Pm-3m FeCo(110) on Pm-3m PrMg(100) / ML-r²SCAN+rVV10 (remark: this method failed a lab check) / work of interfacial separation: 2.61 J m-2
MgHfPd$_{2}$ (space group Fm$\bar{3}$m), neutral missing Mg atom, Mg-rich conditions / ML-r2SCAN / E$_{form}$: 2.10 eV
monolayer Sb$_{2}$Te$_{3}$/HfTe$_{2}$ / ML-r²SCAN+rVV10 / unrelaxed work of separation W$_{sep}$: 0.25 J m-2
Cr(110) in contact with CoO-ended delafossite-type PtCoO$_{2}$(01$\bar{1}$1) / ML-r²SCAN+rVV10 (remark: this method failed a lab check) / work of separation (WoS): 3.75 J m-2
Cmcm ZrSi(010) on Pnma SrHfO3(010) / ML-r²SCAN+rVV10 with HSE06 band edges (remark: this method failed a lab check) / φ$_{Bn}$: 2.05 eV
Fm-3m Rh2P(111) on F-43m AlSb(111)B, fit 3 / ML-r²SCAN+rVV10 with HSE06 band edges (remark: this method failed a lab check) / φ$_{Bn}$: 1.16 eV
monolayer BiOI on ZrSiSe / ML-r²SCAN+rVV10 with HSE06 band edges (remark: this method failed a lab check) / φ$_{Bn}$: 0.11 eV
potassium metaplumbate (space group Immm) / ML-r2SCAN / compression modulus: 59 GPa
Sr$_{6}$N$_{2}$Se$_{3}$ (space group R$\bar{3}$c) / ML-r²SCAN+rVV10 / shear modulus μ: 30.9 GPa
MoB on β-Ga2O3(100) / ML-r2SCAN / areal energy density of the interface: 2.41 J m-2
In$_{2}$Ni(H$_{2}$V$_{2}$O$_{7}$)$_{2}$·2H$_{2}$O (space group P$\bar{1}$) / ML-r2SCAN / static dielectric constant ε$_{0}$: 9.1
non-crystalline tellurium niobium oxide (Te$_{0.78}$Nb$_{0.22}$O$_{2.11}$) / ML-r²SCAN with HSE06's shift (remark: a learned potential made the glass; this method failed a lab check) / estimated band gap energy by the Tauc method: 3.55 eV
GdTeAt (space group Pmmn), temp. 300 K / ML-r2SCAN / lattice contribution to thermal conductivity in the isotopically pure limit: 1.59 W m-1 K-1
NbRh$_{3}$(100) on an AgCuS(010) substrate / ML-r²SCAN+rVV10 with HSE06 band edges (remark: this method failed a lab check) / φ$_{Bn}$: 0.48 eV
In3AsSe2S (space group P3112) / ML-HSE06 / estimated VBM–CBM gap: 1.35 eV
t-ZrO$_{2}$(100) covered by InI(010) / ML-r²SCAN+rVV10 with HSE06 band edges / valence band lineup (InI measured from ZrO$_{2}$): 3.20 eV
amorphous Al44N44P12 oxide / ML-r²SCAN+rVV10 (remark: a learned potential made the glass) / modulus of elasticity in tension: 69 GPa
K3ScBr6 (space group R-3) / ML-r²SCAN+rVV10 / estimated VBM–CBM gap: 3.93 eV
Nb$_{3}$As (space group Pa$\bar{3}$), (1 0 0) face / ML-r2SCAN / work function φ: 3.76 eV
Zn4Ta2O9 (space group P-3c1), In on Ta's site / an ML model of the study of a defect (r²SCAN, against HSE06's band edges) (remark: further charges may be stable) / mid-gap defect formation energy in the most favourable chemical-potential limit: 0.98 eV
4H-SiC(0001) contacted by MoNi$_{3}$ / ML-r²SCAN with HSE06 band edges (remark: this method failed a lab check) / φ$_{Bn}$: 1.50 eV
amorphous Sn84B12Fe4 oxide / ML-r²SCAN+rVV10 (remark: a learned potential made the glass) / formation energy per atom (E$_{form}$): -1.80 eV atom⁻¹
non-crystalline silicon boron lanthanum titanium oxide (Si$_{0.47}$B$_{0.3}$La$_{0.16}$Ti$_{0.07}$O$_{1.77}$) / ML-r²SCAN with HSE06's shift (remark: a learned potential made the glass; this method failed a lab check) / estimated band gap energy by the Tauc method: 4.90 eV
LaAsTe$_{3}$ (space group Pna2$_{1}$), (1 2 0) face, from the bulk band edges / ML-r2SCAN / IP: 4.94 eV